Estimates for ideal, clean interfaces

| crystal | method | remark | W_sep [J m-2] |
|---|---|---|---|
| Im-3m Ta(110) on P-43m Cu3TaS4(110) | ML-predicted r2SCAN+rVV10 | this method failed a lab check: work of separation | 2.47 |
| Pm-3m HfRu(111) on P63mc CdSe(0001)A | ML-predicted r2SCAN+rVV10 | this method failed a lab check: work of separation | 2.19 |